Surrogate-model predictions

## CrSi2-type TaGe2(0001) on a trigonal AlPO4(0001) substrate
ML-predicted r2SCAN+rVV10 results
remark: this method failed a lab check: work of separation
work of separation: 1.82 J/m²

## hexagonal YSi2(10-10) on a ReO3-type UO3(110) substrate
ML-predicted r2SCAN+rVV10 results
remark: this method failed a lab check: work of separation
work of separation: 1.21 J/m²

## La(001)/BeO(11−20)
ML-predicted r2SCAN+rVV10 results
remark: this method failed a lab check: a work of adhesion's change between two substrates
work of separation: 0.86 J/m²

## trigonal CaMg2As2(0001) on a monoclinic NdCuS2(001) substrate
ML-predicted r2SCAN+rVV10 results
work of separation: 0.63 J/m²

## tetragonal MoO2(101) on a hexagonal Be(10-10) substrate
ML-predicted r2SCAN+rVV10 results
work of separation: 2.76 J/m²

## Pnma SrNbO3(010) on Cmcm YGe(111)
ML-predicted r2SCAN+rVV10 results
work of separation: 1.78 J/m²

## I4/mcm TiSb2(110) on Pm-3m FeCo(110)
ML-predicted r2SCAN+rVV10 results
work of separation: 3.07 J/m²

## Pt3Sn(111)/VC(001)
ML-predicted r2SCAN+rVV10 results
remark: this method has passed no lab check, and failed one on pairs that react
work of separation: 2.11 J/m²

## cubic LiZn(110) on a tetragonal InGaAs2(100) [zincblende (110)] substrate
ML-predicted r2SCAN+rVV10 results
remark: this method failed a lab check: work of separation
work of separation: 1.74 J/m²

## Ir(111) on Ni2Si(100) (Co2Si structure)
ML-predicted r2SCAN+rVV10 results
remark: this method has passed no lab check, and failed one on pairs that react
work of separation: 4.24 J/m²

## Na(110)/Ca-terminated CaSnO3(010)
ML-predicted r2SCAN+rVV10 results
remark: this method failed a lab check: a work of adhesion's change between two substrates
work of separation: 0.68 J/m²

## chalcopyrite CuBS2(101) on a monoclinic BiVO4(010) substrate
ML-predicted r2SCAN+rVV10 results
work of separation: 0.73 J/m²

## trigonal TiTe2(0001) on a hexagonal SrPd5(10-10) substrate
ML-predicted r2SCAN+rVV10 results
work of separation: 1.65 J/m²

## body-centered cubic Na(110) on a D03 LaMg3(110) substrate
ML-predicted r2SCAN+rVV10 results
work of separation: 0.8 J/m²

## orthorhombic YSi(001) on a rhombohedral KErS2(0001) substrate
ML-predicted r2SCAN+rVV10 results
remark: this method failed a lab check: work of separation
work of separation: 0.26 J/m²

## hexagonal LiO(0001) on a 4H SiC(0001)A substrate
ML-predicted r2SCAN+rVV10 results
work of separation: 4.61 J/m²

## cubic HfRu(110) on a tetragonal CuMnAs(100) substrate
ML-predicted r2SCAN+rVV10 results
work of separation: 3.26 J/m²

## orthorhombic CuTe(001) on an anti-ThCr2Si2-type Gd2BiO2(001) substrate
ML-predicted r2SCAN+rVV10 results
work of separation: 2.01 J/m²

## I41/amd YSi2(001) on Pnma BaCu2S2(100)
ML-predicted r2SCAN+rVV10 results
remark: this method failed a lab check: work of separation
work of separation: 2.04 J/m²

## tetragonal FePd(001) on an orthorhombic SrBi2Ta2O9(100) substrate
ML-predicted r2SCAN+rVV10 results
remark: this method failed a lab check: work of separation
work of separation: 2.77 J/m²

## orthorhombic V2C(010) on a hexagonal Hf2S(0001) substrate
ML-predicted r2SCAN+rVV10 results
work of separation: 4.66 J/m²

## R-3m PtCoO2(11-20) on I-42m Zr3GeO8(103)
ML-predicted r2SCAN+rVV10 results
remark: this method failed a lab check: work of separation
work of separation: 2.05 J/m²

## P63/mmc WS2(0001) on Pnma AlO2H(100)
ML-predicted r2SCAN+rVV10 results
work of separation: 0.24 J/m²

## hexagonal Dy(0001) on a B32 LiGa(111) substrate
ML-predicted r2SCAN+rVV10 results
work of separation: 1.66 J/m²

## 413 MAX phase AlTi4N3(0001) on a rhombohedral Ti8C5(01-15) substrate
ML-predicted r2SCAN+rVV10 results
work of separation: 3.88 J/m²

## Pt(001)/W2B(101)
ML-predicted r2SCAN+rVV10 results
remark: this method has passed no lab check, and failed one on pairs that react
work of separation: 5.69 J/m²

## I4/mcm CuAl2(101) on P63/mmc Mg(10-11)
ML-predicted r2SCAN+rVV10 results
work of separation: 1.79 J/m²

## tetragonal Ni3P(110) on a rhombohedral LiPb(11-20) substrate
ML-predicted r2SCAN+rVV10 results
work of separation: 1.64 J/m²

## Pm-3m TaIr3(100) on P4/nmm PbClF(001)
ML-predicted r2SCAN+rVV10 results
remark: this method failed a lab check: work of separation
work of separation: 0.81 J/m²

## hexagonal YB2(10-10) on a rhombohedral YI3(0001) substrate
ML-predicted r2SCAN+rVV10 results
remark: this method failed a lab check: work of separation
work of separation: 0.62 J/m²

## marcasite-type NiSb2(010) on a hexagonal AuSn(0001) substrate
ML-predicted r2SCAN+rVV10 results
work of separation: 1.56 J/m²

## rhombohedral LaAlO3(11-20) on an orthorhombic GeSe(001) substrate
ML-predicted r2SCAN+rVV10 results
work of separation: 0.65 J/m²